Surrogate-model predictions

Within ML-predicted r2SCAN+rVV10, the trinickel silicide (110) [Pm-3m]/rubidium tetrafluoroaluminate (001) [P4/mbm] interface (remark: this method failed a lab check: work of separation) is found to have a work of separation W_sep of 0.24 J/m².

Within ML-predicted r2SCAN+rVV10, the LiPb(10-11) [R-3m]/ScRh3(100) [Pm-3m] interface is found to have a work of separation W_sep of 2.73 J/m².

the actinium(110) [Fm-3m]/nickel germanide (101) [Pnma] interface was studied in ML-predicted r2SCAN+rVV10, where its work of separation W_sep equals 2.62 J/m².

Within ML-predicted r2SCAN+rVV10, the Pt5Se4(001) [P21/c]/zinc oxide (0001)A [P63mc] interface (remark: this method failed a lab check: work of separation) is found to have a work of separation W_sep of 0.93 J/m².

silver(001) in contact with tantalum hemicarbide (01−11) was studied in ML-predicted r2SCAN+rVV10 (remark: this method has passed no lab check, and failed one on pairs that react), where its work of separation W_sep equals 2.58 J/m².

I41/amd Sn(101) on Pmn21 WTe2(001) was studied in ML-predicted r2SCAN+rVV10, where its work of separation W_sep equals 0.39 J/m².

the silicon nitride (11-20) [P63/m]/Al5C3N(0001) [P63/mmc] interface was studied in ML-predicted r2SCAN+rVV10, where its work of separation W_sep equals 1.11 J/m².

Within ML-predicted r2SCAN+rVV10, P6/mmm VB2(10-12) on P4/mmm TaRu(101) is found to have a work of separation W_sep of 4.47 J/m².

the triiron silicide (100) [Fm-3m]/nickel monoaluminide (110) [Pm-3m] interface was studied in ML-predicted r2SCAN+rVV10, where its work of separation W_sep equals 3.47 J/m².

Within ML-predicted r2SCAN+rVV10, the zinc germanium phosphide (110) [I-42d]/magnesium sulfide (100) [Fm-3m] interface is found to have a work of separation W_sep of 0.52 J/m².

Within ML-predicted r2SCAN+rVV10, Pm-3m ZrRu(110) on P-3m1 Nd2O2Se(01-11) (remark: this method failed a lab check: work of separation) is found to have a work of separation W_sep of 1.67 J/m².

the CuAu3(110) [Pm-3m]/copper indium sulfide (103) [I-42d] interface was studied in ML-predicted r2SCAN+rVV10 (remark: this method failed a lab check: work of separation), where its work of separation W_sep equals 1.56 J/m².